ML estimates:

formula; symmetry; theory; bulk modulus K [GPa]
monoclinic Mg₃Se₂S; Cc; ML-r²SCAN+rVV10; 54
Y3Al8Co4Pd6; Pnma; ML-r2SCAN meta-GGA; 125